Calculated results with some random noise added

crystal & case & theory & remark & result \\
\hline
baddeleyite-type HfO$_{2}$ & S incorporated on the O sublattice paired with Ba incorporated on the Hf sublattice & approximate DFT-HSE06 & the host may rearrange around Ba_Hf(0) & binding energy (positive if they attract) (between neutral defects) 3.15 eV \\
hexagonal GaN & Mg incorporated on the Ga sublattice paired with C incorporated on the N sublattice & approximate DFT-HSE06 & - & binding energy (positive if they attract) (C_N(-1) + Mg_Ga(-1) → C_N–Mg_Ga(-2)) -1.06 eV \\